{"compound": "LiSrF3", "space_group": "Pm-3m", "method": "ML-r2SCAN", "mean electron effective mass [electron masses]": 0.60}
{"compound": "ordered MgTe0.75Se0.25(2 3 0) surface", "space_group": "Pmn2_1", "method": "ML-r2SCAN+rVV10", "surface energy [J/m²]": 0.46}